Surrogate-model predictions

| crystal | method | remark | result |
|---|---|---|---|
| film of PtIn₂ (111) on Sm₂O₂Se (01-11) | estimated r2SCAN+rVV10 | this method failed a lab check: work of separation | separation work 0.68 J/m^2 |
| P63/mmc Zr2InN(0001) on Fm-3m PbS(100) | estimated r2SCAN+rVV10 | this method failed a lab check: work of separation | separation work 3.23 J/m^2 |
| I4/mmm MoSi2(101) on Pm-3m YPt3(110) | estimated r2SCAN+rVV10 | - | separation work 4.52 J/m^2 |
| NiAl (110)/Zr-terminated Zr₂SnC (0001) interface | estimated r2SCAN+rVV10 | this method has passed no lab check, and failed one on pairs that react | ideal work of separation (W_sep) 3.89 J/m^2 |
| film of Cs₂O (10-14) on RbTmO₂ (10-11) | estimated r2SCAN+rVV10 | - | separation work 0.47 J/m^2 |
| Zn (0001)/VSi₂ (11−21) interface | estimated r2SCAN+rVV10 | this method has passed no lab check, and failed one on pairs that react | ideal work of separation (W_sep) 1.78 J/m^2 |
| film of CuAu (110) on ScF₃ (110) | estimated r2SCAN+rVV10 | this method failed a lab check: work of separation | separation work 0.42 J/m^2 |
| film of V₃Sn (110) on Nb₂Se₃ (10-1) | estimated r2SCAN+rVV10 | - | separation work 2.87 J/m^2 |